YGa/ZnS(110) stack | ML-r2SCAN | specific interfacial energy: -1.6 J/m^2
hexagonal V4GePN2 [P-6m2], neutral nitrogen monovacancy, N-rich | ML-r2SCAN | formation energy: 2.5 eV
Li2Cd3O4 [R-3m], (01-15) surface, from the bulk band edges | ML-HSE06 | ionization potential (IP): 5.6 eV
YSe/diamond(100) stack | ML-r²SCAN with HSE06 band edges (remark: this method failed a lab check) | Schottky barrier height for electrons: 4.5 eV
tetragonal AlInAs2(001) [zincblende (100)] deposited on cubic GaSb(110) | ML-r²SCAN+rVV10 with HSE06 band edges | VBO (AlInAs2 relative to GaSb): -0.6 eV
hexagonal SrTc3Se3 [P6_3/m], neutral selenium monovacancy, Se-rich | ML-r2SCAN | formation energy: 3.3 eV
cubic FeAu7 [Fm-3m], paired Au-on-Fe and Fe-on-Au antisites, charge: 0 | ML-r2SCAN | E_f (close antisite pair): -0.1 eV
tetragonal ordered GaSb0.75As0.25 [I-42m], interstitial fluorine, in the growth that favours it most | ML-r²SCAN+rVV10 with HSE06 band edges (remark: further charges may be stable) | defect formation energy at mid-gap: 1.2 eV
C4H10SeSn [P21/c] | ML-r²SCAN+rVV10 | incompressibility: 9 GPa
RbIn2PHSe5S3 [C2/m] | ML-r2SCAN | r2SCAN electronic dielectric constant: 4.9
NiRu2Ir9 [P4/mmm] | ML-r2SCAN | incompressibility: 354 GPa
hexagonal Y2ZrIr3 [P6_3/mmc], (0001) facet | ML-r2SCAN | electron work function: 2.8 eV
β-Al0.5Y0.25Sc1.25O3/β-Al1.25Ga0.75O3 on β-Al0.75Ga1.25O3(−201) | an ML model of a dielectric-dependent hybrid+SOC (remark: this method failed a lab check) | CBO (β-Al1.25Ga0.75O3 relative to β-Al0.5Y0.25Sc1.25O3): -0.4 eV
cubic YMg(100) on top of orthorhombic InGaN2(010) [wurtzite (10-10)] | ML-r²SCAN+rVV10 with HSE06 band edges (remark: this method failed a lab check) | Schottky barrier height for electrons: -0.1 eV
tetragonal HfMnIn5 [P4/mmm] | ML-r2SCAN | ΔHf: -0.1 eV per atom
monoclinic Sc2GeTe4 [C2/m], fluorine-for-tellurium substitution | ML-HSE06 (remark: further charges may be stable) | E(+/0) - E_VBM: 0.8 eV